Rough figures, taken from calculations and perturbed at random

{"compound": "alpha-Al2O3", "space_group": "R-3c", "system": "Ga on Al's site next to Hf on Al's site", "method": "approximate HSE06", "remark": "some electrons of Ga_Al–Hf_Al(-3) may be the host's own; some electrons of Ga_Al(-2) may be the host's own; some electrons of Hf_Al(-2) may be the host's own", "binding energy (positive if they attract) (Fermi level at the conduction band's bottom) [eV]": 1.09}